Estimates for ideal, clean interfaces

* Co₂MnSi (110)/Na (110) interface: surrogate r²SCAN+rVV10 ideal work of separation 1.4 J m⁻²
* P21/m ZrS3(001) on P-4m2 InGaAs2(100) [zincblende (110)]: surrogate r²SCAN+rVV10 ideal work of separation 0.26 J m⁻²
* SrMg₂N₂ (0001)/GaSe (0001) [P6₃/mmc] interface: surrogate r²SCAN+rVV10 ideal work of separation 0.53 J m⁻²
* Pm-3m Ni3Si(111) on F-43m InP(111)B: surrogate r²SCAN+rVV10 (remark: this method failed a lab check: work of separation) ideal work of separation 2.33 J m⁻²
* P6/mmm LaCu2(10-10) on P6/mmm TaB2(10-12): surrogate r²SCAN+rVV10 ideal work of separation 3.07 J m⁻²
* Pc Ag2ZnSiS4(010) on P-3m1 La2O2Se(01-11): surrogate r²SCAN+rVV10 ideal work of separation 0.61 J m⁻²
* Fm-3m ScSb(100) on R-3 CaSnO3(10-14): surrogate r²SCAN+rVV10 (remark: this method failed a lab check: work of separation) ideal work of separation 1.29 J m⁻²
* CoS₂ (100)/Cu (100) interface: surrogate r²SCAN+rVV10 ideal work of separation 1.93 J m⁻²